Calculated results with some random noise added

crystal  space group  case  theory  remark  result
tetragonal SrTiO3  I4/mcm  Mg on Ti's site  approximate hybrid DFT (HSE06)  sensitive to the host's soft mode; the perfect host can distort, which the reference lacks; the host may rearrange around Mg_Ti(0)  charge-state transition level (−2/0) referenced to the VBM 0.62 eV
4H-SiC  P63mc, No. 186  Ge substituting for Si complexed with a C-on-Si antisite defect  approximate hybrid DFT (HSE06)  -  binding energy of the complex (> 0 is attractive) for n-type limit, EF = Ec 0.07 eV
α-quartz SiO2  P3221, No. 154  As substituting for Si complexed with Al substituting for Si  approximate hybrid DFT (HSE06)  -  binding energy of the complex (> 0 is attractive) for EF = Ev + Eg/2 1.78 eV
ZrSiO4  I41/amd  La on Zr's site next to a vacancy of O  approximate hybrid DFT (HSE06)  -  binding energy of the complex (> 0 is attractive) for La_Zr (q = -1) + V_O (q = 0) -> (La_Zr–V_O) (q = -1) 0.83 eV
molybdenum sulfide (MoS2)  P63/mmc, No. 194  Ca diffusing interstitially, bulk 2H, 2+ charge state  approximate hybrid DFT (HSE06)  r2SCAN's barrier changed by -0.28 eV from the smaller supercell to the larger, so it may not be converged in the cell's size  energy barrier for migration within the (0 0 1) plane 1.74 eV
diamond cubic Si  Fd-3m, No. 227  Se–vacancy pair  approximate hybrid DFT (HSE06)  -  charge-state transition level (0/+1) referenced to the VBM 0.55 eV
alpha-Al2O3  R-3c, No. 167  Zr substituting for Al complexed with C substituting for Al  approximate hybrid DFT (HSE06)  C_Al–Zr_Al(-3) has rearranged away from the named sites; the host may rearrange around C_Al–Zr_Al(-3); the host may rearrange around C_Al(-3)  binding energy of the complex (> 0 is attractive) for C_Al (q = -3) + Zr_Al (q = 0) -> (C_Al–Zr_Al) (q = -3) 2.98 eV
wurtzite GaN  -  Sc substituting for Ga complexed with C substituting for Ga  approximate hybrid DFT (HSE06)  -  binding energy of the complex (> 0 is attractive) for C_Ga (q = +1) + Sc_Ga (q = 0) -> (C_Ga–Sc_Ga) (q = +1) 0.76 eV